# Approximate values from a learned model for known or invented materials

Q: What does ML-HSE06 give for the (01-12) NbBa3NaO6 surface [#167] (from the bulk band edges)?
A: The ionization energy is 3.53 eV.

Q: What does ML-r²SCAN+U+rVV10 give for the (001) surface of RbV2Cd2AgCl12 [P-1] (from the bulk band edges)?
A: The ionization energy is 6.28 eV.